ML-r2SCAN meta-GGA gives monoclinic Ti3GeC (C2/m) an estimated energy gap of 0.00 eV. ML-r2SCAN meta-GGA predicts that orthorhombic YMg6Sc7N12 (yttrium magnesium scandium nitride) (Amm2) has a hole mass of 0.65 m_e. ML-r²SCAN+rVV10 with HSE06 band edges gives a V(100) contact on PbF4(001) (remark: this method failed a lab check) an electron injection barrier of -0.08 eV. ML-r2SCAN meta-GGA predicts that a dilute Au impurity in cubic chromium (Cr) (Im-3m) has a solution enthalpy referenced to the pure solute element of 1.01 eV.